crystal  space group  functional  result
AlMoNbAu  P4mm, tetragonal  ML-r²SCAN  plasma frequency ω<sub>p</sub> 4.5 eV
CsCo<sub>4</sub>(PO<sub>4</sub>)<sub>3</sub>  Pnnm, orthorhombic  ML-r2SCAN+U  estimated electronic band gap 3.3 eV
amorphous Ge64Ti36 oxide  -  an ML model of a learned potential  specific mass 3.5 g/cm^3
orthorhombic Bi<sub>2</sub>TeO<sub>6</sub>(010) with an orthorhombic Sr<sub>2</sub>Ge(001) overlayer  -  ML-r2SCAN+rVV10 with HSE06 band edges  valence-band edge of Sr<sub>2</sub>Ge above that of Bi<sub>2</sub>TeO<sub>6</sub> 2.5 eV